Calculated results with some random noise added

[approximate DFT-HSE06] monoclinic ZrO2 (space group P21/c), F on O's site next to a vacancy of Zr (remark: the host may rearrange around F_O–v_Zr(0); F_O–v_Zr can rearrange into a lower defect; the host may rearrange around v_Zr(-1); v_Zr can rearrange into a lower defect): pair binding energy for (F_O-V_Zr)^× formed from F_O^• + V_Zr′ (energy released on pairing) = 0.92 eV
[approximate DFT-HSE06] diamond cubic Si, Pt_Si–C_Si complex: pair binding energy for Fermi energy at the conduction band edge (energy released on pairing) = 0.43 eV
[approximate DFT-HSE06] hexagonal BN, V_N–C_B complex (remark: C_B–v_N can rearrange into a lower defect): pair binding energy for (C_B-V_N)^•• formed from C_B^• + V_N^• (energy released on pairing) = -1.72 eV
[approximate DFT-HSE06] beta-Ga2O3 (space group C2/m), N_O–C_O complex: pair binding energy for (C_O-N_O)^••• formed from C_O^••• + N_O^× (energy released on pairing) = 3 eV